# Approximate values from a learned model for known or invented materials (not calculations)

Ti3Cu3Sb4 (P3m1, No. 156) by ML-r2SCAN => intrinsic resistivity at 300 K 102 μΩ·cm